Estimates for ideal, clean interfaces

barium(110)/hafnium oxide (101) (tetragonal zirconia structure) interface | ML-r2SCAN+rVV10 (remark: this method failed a lab check: a work of adhesion's change between two substrates) | work of separation 1 J/m²